Machine-learning estimates, not calculations

At the surrogate r2SCAN+rVV10 level, P4/mmm TiAl(110) on P4/mmm NbIr(101) shows a work of separation of 3.9 J/m².
According to surrogate r2SCAN+rVV10, the I-42d SiO2 (110)/R-3 SbI3 (10-11) interface has a work of separation of 1.1 J/m².
At the surrogate r2SCAN+rVV10 level, R-3m PtCoO2(01-12) on Imma BaPbO3(121) (remark: this method failed a lab check: work of separation) shows a work of separation of 1.9 J/m².
According to surrogate r2SCAN+rVV10, the I4/mcm W2B (101)/I4/mcm Mo5Si3 (101) interface has a work of separation of 4.9 J/m².
At the surrogate r2SCAN+rVV10 level, the P4_2/mnm IrO2 (110)/Fm-3m LaMg3 (110) interface shows a work of separation of 4.6 J/m².
According to surrogate r2SCAN+rVV10, the Im-3m Cr (110)/Fm-3m ScN (100) interface (remark: this method failed a lab check: work of separation) has a work of separation of 2.1 J/m².
At the surrogate r2SCAN+rVV10 level, the P4/mcc NbTe4 (100)/I222 Ag2BaSnS4 (001) interface (remark: this method failed a lab check: work of separation) shows a work of separation of 0.4 J/m².
According to surrogate r2SCAN+rVV10, P63/mmc AuSn(10-11) on P-3m1 Zr5Te6(11-20) has a work of separation of 1.5 J/m².
According to surrogate r2SCAN+rVV10, R-3m CdCl2(0001) on P212121 GeF2(101) has a work of separation of 0.2 J/m².
According to surrogate r2SCAN+rVV10, Fe(110) on TaN(11−20) (ε-TaN structure) (remark: this method has passed no lab check, and failed one on pairs that react) has a work of separation of 3.2 J/m².
According to surrogate r2SCAN+rVV10, the P6_3/mmc NiSb (10-10)/P2_1/m HfSe3 (001) interface (remark: this method failed a lab check: work of separation) has a work of separation of 0.4 J/m².
At the surrogate r2SCAN+rVV10 level, the Fm-3m Al (100)/Cmc2_1 Ca3Ti2O7 (100) interface (remark: this method failed a lab check: work of separation) shows a work of separation of 1.4 J/m².
At the surrogate r2SCAN+rVV10 level, P2/c GdTaO4(010) on C2/c SrAl4O7(110) shows a work of separation of 1.6 J/m².
According to surrogate r2SCAN+rVV10, P6/mmm ZrB2(10-11) on P6/mmm LaCu2(10-11) has a work of separation of 2.6 J/m².
At the surrogate r2SCAN+rVV10 level, the P4/mbm Hf3Si2 (111)/Fm-3m Co (100) interface shows a work of separation of 4.1 J/m².
According to surrogate r2SCAN+rVV10, the Pnma GeS (100)/R-3m RbLuO2 (0001) interface has a work of separation of 0.3 J/m².
According to surrogate r2SCAN+rVV10, the R3c BiFeO3 (11-20)/Pnma LaRhO3 (001) interface has a work of separation of 2.7 J/m².
At the surrogate r2SCAN+rVV10 level, the I4_1/amd Zr9S2 (001)/Pnma CaSc2O4 (001) interface (remark: this method failed a lab check: work of separation) shows a work of separation of 1.6 J/m².
According to surrogate r2SCAN+rVV10, the La (111)–scheelite-type LiYF4 (112) interface (remark: this method failed a lab check: a work of adhesion's change between two substrates) has a work of separation of 0.7 J/m².
At the surrogate r2SCAN+rVV10 level, the Pm-3n V3Si (100)/I4/mmm CaO2 (001) interface (remark: this method failed a lab check: work of separation) shows a work of separation of 8 J/m².
At the surrogate r2SCAN+rVV10 level, Ni(001) on CaMoO4(112) (scheelite structure) (remark: this method failed a lab check: a work of adhesion's change between two substrates) shows a work of separation of 1.2 J/m².
According to surrogate r2SCAN+rVV10, the Fm-3m NbN (100)/R-3c Ni3C (10-14) interface has a work of separation of 3.3 J/m².
According to surrogate r2SCAN+rVV10, the P-3m1 CaI2 (0001)/R-3m GaGeTe (0001) interface has a work of separation of 0.2 J/m².
According to surrogate r2SCAN+rVV10, the Fm-3m Co (111)/I4/mmm SnF4 (001) interface (remark: this method failed a lab check: work of separation) has a work of separation of 0.6 J/m².